MoSe₁₄V₆ (P6₃/m), Se-on-Mo antisite defect (Se_Mo), in the growth that favours it most by ML-r2SCAN+rVV10 with HSE06 band edges (remark: further charges may be stable) → formation energy for E_F in the middle of the band gap 2.07 eV
BaGa(BO3)F2 (P63/m), Be on B's site, in the growth that favours it most by ML-r2SCAN with HSE06 band edges (remark: further charges may be stable) → formation energy for E_F in the middle of the band gap 1.02 eV